| Formula | Method | Remark | Electron barrier height [eV] |
|---|---|---|---|
| Ru(10-10)–single-layer α-In2Se3 (octahedral In down) interface | ML-r2SCAN+rVV10 with HSE06 band edges | this method failed a lab check | 0.0 |